Provenance: each value below was estimated by a machine-learned model emulating the named method, and none was calculated or measured. Some random noise has been added.

Estimated interface segregation energy (referenced to the dopant inside the semiconductor, negative if the best interface site attracts it) for the BaGe6 (relaxed from COD 4341768)/Si(110) interface with a single zirconium interstitial (remark: an idealized interface) (estimated r²SCAN): -1.11 eV.
With exchange and correlation described by estimated r²SCAN, the segregation energy for the Re (hcp)/SiGe(110) interface with one boron atom in place of a host Si atom (remark: an idealized interface) is -1.0 eV.
In this work, the segregation energy per dopant atom for gallium occupying one Si site at the ErSb/Si(110) interface (remark: an idealized interface) at the estimated r²SCAN level is -1.0 eV.
Estimated r²SCAN segregation energy (energy change on moving the dopant from inside the semiconductor to its most stable interface site) for the boron interstitial at the boundary between Si(110) and a film of Nb3Rh (remark: an idealized interface): -2.9 eV.
The segregation energy per dopant atom for a single cobalt interstitial at the interface between Hf3Si2 and Si(111) (remark: an idealized interface), according to estimated r²SCAN, is -2.75 eV.
Estimated r²SCAN predicts the interfacial dopant segregation energy for an interstitial zirconium atom at the boundary between Ge(001) and a film of PdIn (remark: an idealized interface) to be -2.7 eV.
For the dopant segregation energy of Zr2Si on Si(111) with selenium at a site normally held by Si at the interface (remark: an idealized interface), estimated r²SCAN yields about -2.04 eV.
The estimated r²SCAN functional places the segregation energy (dopant energy at the best interface site minus that inside the semiconductor) for substitutional phosphorus at the interface of Mo3Ga (relaxed from COD 4003990) on Si(111) (remark: an idealized interface) at -0.72 eV.
The dopant segregation energy (positive if the dopant prefers the semiconductor interior to every interface site) obtained with estimated r²SCAN for a single nickel interstitial located at the Si(001)/amorphous Hf0.5Zr0.5O1.45N0.36 boundary (remark: an idealized interface; a learned potential made the glass) is about -0.3 eV.
The estimated r²SCAN functional places the segregation energy per dopant atom for a single chromium interstitial located at the Ge(111)/Bi boundary (remark: an idealized interface) at -0.50 eV.
Method: estimated r²SCAN; property: best-site segregation energy; structure: the VSi2/Ge(001) heterointerface hosting tellurium occupying one Ge site (remark: an idealized interface); value: -2.2 eV.
Result for the S_Si substitutional defect at the interface between Mo3Si and Si(111) (remark: an idealized interface), estimated r²SCAN level, interfacial segregation energy (energy at the preferred interface site, taking the semiconductor interior as zero): about -2.6 eV.
Evaluating the bulk-to-interface segregation energy for an interstitial niobium atom placed at the Pb-on-Si(110) interface (remark: an idealized interface) with estimated r²SCAN gives -1.10 eV.
